These calculated values have been blurred a little, so none is exact.

Note that the approximate DFT-HSE06 partitioning energy (bulk Ge minus bulk Si) for B incorporated on Ge or Si sites at the boundary between the Ge layer and the underlying Si(110) (sheet concentration of 1.59×10¹⁴ atoms/cm²) is -0.48 eV.
The approximate DFT-HSE06 result for the partition energy E_part (in Al0.5Ga0.5As − in GaAs) of In in place of Al or Ga at the interface of Al0.5Ga0.5As on GaAs(001) (1.56×10¹⁴ per cm²) is about 0.0 eV.
The table lists the approximate DFT-r2SCAN partitioning energy (bulk Ge minus bulk Si) for P incorporated on Ge or Si sites at the boundary between the Ge layer and the underlying Si(111) (sheet concentration of 1.95×10¹⁴ atoms/cm²) as about 0.2 eV.
With exchange and correlation described by approximate DFT-r2SCAN, the partition energy E_part (in Al0.25Ga0.75N − in GaN) for the copper interstitial at the interface between Al0.25Ga0.75N and the GaN(0001) substrate (sheet concentration of 2.85×10¹⁴ atoms/cm²) is 0.1 eV.
Within the approximate DFT-HSE06 approximation, the partitioning energy (bulk Ge minus bulk Si) for Bi incorporated on Ge or Si sites at the boundary between the Ge layer and the underlying Si(110) (sheet concentration of 1.59×10¹⁴ atoms/cm²) takes the value 0.0 eV.
For the partition energy E_part (in In0.5Al0.5As − in InP) of Mn replacing Al or In at the interface of In0.5Al0.5As grown on InP(001) (sheet concentration of 1.43×10¹⁴ atoms/cm²), approximate DFT-r2SCAN yields about -0.1 eV.
In approximate DFT-r2SCAN, the relative solute energy in bulk Si0.75Ge0.25 (solute in bulk Si taken as zero) associated with Te substituting for Ge or Si at the Si0.75Ge0.25/Si(110) heterointerface (sheet concentration of 1.19×10¹⁴ atoms/cm²) (remark: the alloy is an ordered stand-in) is -0.03 eV.
With approximate DFT-r2SCAN, the partition energy E_part (in AlAs − in GaAs) for the AlAs/GaAs(001) heterostructure with an interfacial As atom replaced by O (sheet concentration of 1.56×10¹⁴ atoms/cm²) (remark: a nearly equal site gives another shift) is -0.92 eV.
With exchange and correlation described by approximate DFT-HSE06, the relative solute energy in bulk Si0.5Ge0.5 (solute in bulk Si taken as zero) for Sn substituting for Ge or Si at the Si0.5Ge0.5/Si(111) heterointerface (sheet concentration of 1.95×10¹⁴ atoms/cm²) (remark: the alloy is an ordered stand-in) is about -0.16 eV.
Result for the fluorine interstitial at the interface between AlAs and the GaAs(001) substrate (sheet concentration of 1.56×10¹⁴ atoms/cm²), approximate DFT-r2SCAN level, partition energy E_part (in AlAs − in GaAs): -0.71 eV.
With exchange and correlation described by approximate DFT-HSE06, the partition energy E_part (in Al0.5Ga0.5As − in GaAs) for Sc replacing Al or Ga at the interface of Al0.5Ga0.5As grown on GaAs(001) (sheet concentration of 1.56×10¹⁴ atoms/cm²) is -0.08 eV.
Method: approximate DFT-HSE06; property: relative solute energy in bulk Si0.75Ge0.25 (solute in bulk Si taken as zero); structure: the copper interstitial defect at the interface formed by Si0.75Ge0.25 on the (001) face of silicon (sheet concentration of 1.69×10¹⁴ atoms/cm²) (remark: the alloy is an ordered stand-in); value: about 0.0 eV.
